{"formula": "a-Ge-Si-O-N (cation ratio Ge:Si = 70:30, N/(N+O) = 0.95)", "xc": "ML-r²SCAN+rVV10", "remark": "a learned potential made the glass", "formation energy per atom (E_form) [eV atom⁻¹]": -0.60}
{"formula": "Al₂₀Te₂Se₃S₄₀", "sg": "P4̄, tetragonal", "xc": "ML-r2SCAN", "predicted E_g [eV]": 0.97}
{"formula": "Cd3ZnS4", "sg": "P-43m", "case": "Li on Cd's site, in the growth that favours it most", "xc": "ML-r²SCAN with HSE06 band edges", "remark": "further charges may be stable", "midgap formation energy [eV]": 0.29}
{"formula": "LiBa₂Bi", "sg": "Fm3̄m, cubic", "xc": "ML-r2SCAN", "room-temperature resistivity [uOhm cm]": 95}
{"formula": "K₆Y₂Zn₁₁Sn₉Ir₁₂", "sg": "P6̄m2, hexagonal", "xc": "ML-r2SCAN", "formation energy per atom [eV atom⁻¹]": -0.30}
{"formula": "YScB₄", "sg": "Cmmm, orthorhombic", "case": "(131) surface plane", "xc": "ML-r2SCAN", "vacuum work function [eV]": 3.44}
{"formula": "Sr₃Cu₂Mg₂P₄", "sg": "P3̄m1, trigonal", "xc": "ML-r2SCAN", "hole effective mass [m_e]": 0.34}
{"formula": "V2Ge3O8", "sg": "C2/m", "case": "(001) surface", "xc": "an ML model of the study of adsorption in HSE06+D4 (starting from r²SCAN's structures)", "HSE06-D4 adsorption energy of H₂O [eV]": -0.95}
{"formula": "MgGe2Se5", "sg": "C2221", "case": "(010) surface, from the bulk band edges", "xc": "ML-r²SCAN+rVV10", "ionization potential (IP) [eV]": 6.16}
{"formula": "Sc₉Cu₈Te₁₂P₃", "sg": "P2/m, monoclinic", "xc": "ML-r²SCAN+rVV10, quasi-harmonic to first order", "average linear CTE at 300 K (r2SCAN) [×10⁻⁶ K⁻¹]": 14.3}
{"formula": "Cu₃Pd₈", "sg": "R3̄m, rhombohedral", "xc": "ML-r2SCAN", "compression modulus [GPa]": 178}
{"formula": "Ia3̄d Y₃Al₅O₁₂ (110) on a Fddd SrN₆ (011) substrate", "xc": "ML-r²SCAN+rVV10", "remark": "this method failed a lab check", "interfacial work of separation [J/m²]": 1.25}
{"formula": "SnTa2O6", "sg": "C2/c", "case": "F on O's site, in the growth that favours it most", "xc": "ML-r²SCAN with HSE06 band edges", "remark": "further charges may be stable", "midgap formation energy [eV]": 0.29}
{"formula": "Mn₃Sb₃S₅", "sg": "C222₁, orthorhombic", "xc": "ML-r2SCAN", "hole effective mass [m_e]": 0.98}
{"formula": "InGaAs (In fraction 0.4375)/InAlAs (In fraction 0.75), (001) orientation, at the in-plane lattice constant of GaSb", "xc": "ML-HSE06+SOC", "remark": "this method failed a lab check", "CBO (In₀.₇₅Al₀.₂₅As relative to In₀.₄₃₇₅Ga₀.₅₆₂₅As) [eV]": 0.24}
{"formula": "Be5TiN4", "sg": "P63/mmc", "case": "(0001) surface, from the bulk band edges", "xc": "ML-r2SCAN", "ionization potential (IP) [eV]": 3.06}
{"formula": "Ti₃Al in contact with amorphous Al₂O₃", "xc": "ML-r2SCAN", "remark": "a learned potential made the glass", "unrelaxed work of adhesion [J/m²]": 2.94}
{"formula": "Sr₂Al₂SiO₇", "sg": "P2₁, monoclinic", "case": "(100) surface plane, from the bulk band edges", "xc": "ML-r2SCAN", "ionization potential (IP) [eV]": 4.05}
{"formula": "LiInSe₂", "sg": "I4̄2d, tetragonal", "case": "(110) surface plane", "xc": "an ML model of the study of adsorption in HSE06+D4 (starting from r²SCAN's structures)", "HSE06-D4 E_ad of O [eV]": 1.98}
{"formula": "1L-α-In₂Se₃ (tetrahedral In down) supported on TiS₂", "xc": "ML-r²SCAN+rVV10", "rigid work of separation [J/m²]": 0.24}
{"formula": "P6₃mc MoN (101̄0) deposited on P3̄m1 CaI₂ (0001)", "xc": "ML-r²SCAN+rVV10 with HSE06 band edges", "remark": "this method failed a lab check", "electron Schottky barrier [eV]": 1.18}
{"formula": "amorphous B54Ca31Si15 oxide", "xc": "ML-r2SCAN", "remark": "a learned potential made the glass", "static k value": 6.97}
{"formula": "BiAlO₃", "sg": "P2₁/c, monoclinic", "xc": "ML-r²SCAN+U+rVV10", "remark": "without LO-TO splitting", "ω_max(Γ) [cm-1]": 824}
{"formula": "Mg₂Pd₅P₂", "sg": "P4/mmm, tetragonal", "xc": "ML-r2SCAN", "plasma frequency [eV]": 3.83}